A fitted model's guesses for real and hypothetical materials:

[ML-r2SCAN meta-GGA] orthorhombic Na2P3 (space group Fmmm): mh* = 0.63 m₀
[ML-r2SCAN+rVV10] monoclinic C10H16B2Sb2O2 (space group P2_1/c): mh* = 3.10 m₀
[ML-r2SCAN+rVV10] CsLi3Ag3I3Cl4 (space group Pmn21): mh* = 1.41 m₀
[ML-r2SCAN+rVV10] monoclinic MoAg2O2F4 (space group C2/m): mh* = 3.3 m₀
[ML-r2SCAN meta-GGA] orthorhombic Y5Si3N9 (space group Cmc2_1): mh* = 1.60 m₀
[ML-r2SCAN+rVV10] rhombohedral RhBrF2 (space group R-3m): mh* = 2.96 m₀
[ML-r2SCAN meta-GGA] YRh(BO3)2 (space group R32): mh* = 4.0 m₀
[ML-r2SCAN meta-GGA] triclinic In7AuY8O24 (space group P-1): mh* = 3.17 m₀